Machine-learning estimates, not calculations

crystal; theory; remark; result
cubic NiMnSb (100)/cubic InSb (100); surrogate r²SCAN+rVV10; this method failed a lab check: work of separation; ideal work of separation (W_sep) 1.9 J/m^2
cementite-type Cr3C (010)/MAX-phase Zr2InN (0001); surrogate r²SCAN+rVV10; -; ideal work of separation (W_sep) 4.9 J/m^2
Fd-3m YRh2(111) on P63/mmc MoSe2(0001); surrogate r²SCAN+rVV10; this method failed a lab check: work of separation; ideal work of separation (W_sep) 1.6 J/m^2
Ce (001) bonded to CaTiO3 (001) (orthorhombic perovskite type); surrogate r²SCAN+rVV10; this method failed a lab check: a work of adhesion's change between two substrates; separation work 2 J/m^2
ferroelectric orthorhombic HfO2 (110)/t-ZrO2 (100); surrogate r²SCAN+rVV10; -; ideal work of separation (W_sep) 3.5 J/m^2
Sb(0001) on Al-ended Ti2AlN(0001) (211 MAX structure); surrogate r²SCAN+rVV10; this method has passed no lab check, and failed one on pairs that react; separation work 0.9 J/m^2
monoclinic TaTe2 (20-1)/orthorhombic MoP2 (021); surrogate r²SCAN+rVV10; -; ideal work of separation (W_sep) 0.8 J/m^2
cubic GeTe (110)/tetragonal SrO2 (001); surrogate r²SCAN+rVV10; -; ideal work of separation (W_sep) 0.4 J/m^2
P63/mmc NiAs(10-10) on Fd-3m LaNi2(100); surrogate r²SCAN+rVV10; -; ideal work of separation (W_sep) 3.1 J/m^2
MgCu2-type YNi2 (100)/orthorhombic perovskite SrNbO3 (010); surrogate r²SCAN+rVV10; -; ideal work of separation (W_sep) 2.3 J/m^2
cubic Nb3Ge (100)/pyrochlore Bi2Ru2O7 (111); surrogate r²SCAN+rVV10; -; ideal work of separation (W_sep) 4 J/m^2
F-43m YPtSb(100) on Pnnm RuSb2(101); surrogate r²SCAN+rVV10; -; ideal work of separation (W_sep) 2.1 J/m^2
F-43m BAs(110) on Pmn21 AgCd2GaS4(100); surrogate r²SCAN+rVV10; -; ideal work of separation (W_sep) 0.7 J/m^2
P63/mmc GaS(0001) on Fm-3m SrF2(111); surrogate r²SCAN+rVV10; -; ideal work of separation (W_sep) 0.2 J/m^2
hexagonal Zr (0001)/α-Co2Si (001); surrogate r²SCAN+rVV10; -; ideal work of separation (W_sep) 4.4 J/m^2
orthorhombic CoGe2 (110)/tetragonal CoSn2 (110); surrogate r²SCAN+rVV10; -; ideal work of separation (W_sep) 2.3 J/m^2